formula, space group, functional, remark, result
K4Co2SiSnO8, P-6m2, ML-r2SCAN+U, -, hole effective mass mp* 8 m₀
Ge5MnP, P4/mmm, ML-r2SCAN, -, shear modulus G 41 GPa
ScRh3(111) [Pm-3m]/Pb2OClF(001) [Cmme] interface, -, ML-r2SCAN+rVV10, this method failed a lab check, W_sep 1.3 J/m^2
orthorhombic P5Sb3Te3, "Pmm2, #25", ML-r2SCANh, -, low-frequency dielectric constant 39